Throughout this document, values are a machine-learned model's estimates of what the named functional would produce, not calculations or measurements. Some random noise has been added.

In this work, the neutral complex binding energy for the Ag_i defect directly beside As substituting for B in BN (P63/mmc) at the ML-estimated HSE06 level is 1.93 eV.
According to ML-estimated r2SCAN, the work of separation (relaxed, with the impurity staying on whichever surface gives the lower energy) for an overlayer of Pd(111) on CaO(110) (rock salt structure) with 13.2 atoms of C per square nanometre at the buried interface (remark: not checked against measurements) equals 1.5 J/m².
The ML-estimated r2SCAN number for the dopant segregation energy of the PdAs2/Si(001) interface with N on a host lattice site (remark: an idealized interface) is -2.1 eV.
For reference, the ML-estimated r2SCAN segregation energy (negative when the best interface site is more stable than a site inside the semiconductor) for one H atom in an interstitial position placed at the CrGe (FeSi type)-on-Si(111) interface (remark: an idealized interface) is about -1.9 eV.
This section concerns Os(0001) on B-type pentoxide-type Nb2O5(111) with P at 1/2 monolayer coverage where the two meet (remark: this method failed a lab check: a work of adhesion's change between two substrates), whose separation energy per unit area (after relaxation, impurity kept on the side that minimizes the energy) in ML-estimated r2SCAN+rVV10 is 0.52 J/m².
